Approximate values from a learned model (not first-principles results)

CeYSi4 [I-4m2] by ML-r2SCAN → shear modulus 44 GPa
Pd(001) on TiSi(210) (FeB structure) by ML-r²SCAN+rVV10 (remark: this method failed a lab check) → work of separation 4.4 J/m²
Sc2O3 (110) (bixbyite type) with a Bi (0001) overlayer by ML-r²SCAN+rVV10 (remark: this method failed a lab check) → work of separation 0.4 J/m²
amorphous Zn0.8B0.2O1.1 on monolayer MoSe2 by ML-r²SCAN with hybrid band edges (remark: a learned potential made the glass; this method failed a lab check) → electron barrier 0.6 eV